# Learned estimates of DFT results for real and hypothetical materials (not simulated directly)

At the ML-RPBE level, the (311̄) Y₃Sc₄NiGe₄ surface in Cm, No. 8 shows an E_ads of CO (RPBE) of -2.3 eV.

At the ML-r2SCAN meta-GGA level, the (10-10) surface of Sc2InN in P63/mmc shows a DFT-r2SCAN adsorption energy of atomic fluorine of -2.6 eV.

According to ML-RPBE, the (211) surface of B3C2 in P4/mbm has a DFT-RPBE adsorption energy E_ads of O of -1.2 eV.

According to an ML model of the study of adsorption in HSE06 (starting from r²SCAN's structures), the (100) Mg₆Au surface in P1̄, No. 2 has an energy of chlorine adsorption with the Heyd–Scuseria–Ernzerhof (HSE06) functional of -2.1 eV.

According to ML-BEEF-vdW, on RPBE's structures, the (111) PaGa₂Pt surface in P4/mmm, No. 123 has an adsorption energy ΔE_ads of COOH calculated with the BEEF-vdW functional of -1.2 eV.

According to ML-RPBE, the (110) VCo₅Ge₂ surface in P4/mmm, No. 123 has a DFT-RPBE adsorption energy E_ads of N of -1.0 eV.

At the ML-RPBE level, the (121) Cd₂Al₂Te₅ surface in Pmmn, No. 59 shows a DFT-RPBE adsorption energy E_ads of O of 0.3 eV.

At the ML-r2SCAN meta-GGA level, the (103) surface of SrAg2In5 in Immm shows an energy of adsorption of OH (r²SCAN meta-GGA) of -0.8 eV.

At the ML-RPBE level, the (111) U₂Ni₂₁B₆ surface in Fm3̄m, No. 225 shows a DFT-RPBE adsorption energy E_ads of H of -0.5 eV.

At the ML-RPBE level, the (100) surface of Ba3LaMg4 in P4/mmm shows a DFT-RPBE adsorption energy E_ads of N of -1.4 eV.

At the ML-r2SCAN meta-GGA level, the (1̄13) NiPbS₂ surface in C2/c, No. 15 shows a DFT-r2SCAN adsorption energy of atomic fluorine of 0.2 eV.

According to ML-BEEF-vdW, on RPBE's structures, the (010) Sr₃Au₄Bi₂ surface in C2/m, No. 12 has a H adsorption energy (BEEF-vdW) of -0.1 eV.